# Surrogate-model predictions for real and hypothetical materials

Formula	Symmetry	System	Method	Defect formation energy [eV]
tetragonal In₇Si₂	P4/mmm, #123	neutral V_Si defect, silicon-rich environment	ML-r²SCAN	-0.24